1. SnRu4Ti2Si (space group I4_1/amd, #141), T = 300 K: ML-r2SCAN κ_lat without phonon-isotope scattering 22.2 W/mK